Approximate values from a learned model for materials that may not exist.

[ML-HSE] C16H26N2S2 (P-1): predicted minimum direct energy gap = 4.25 eV
[ML-r²SCAN] Ag2CaTiS4 (P-42m), neutral Ca vacancy, Ca-rich: variation of the total magnetic moment = 0.00 Bohr magnetons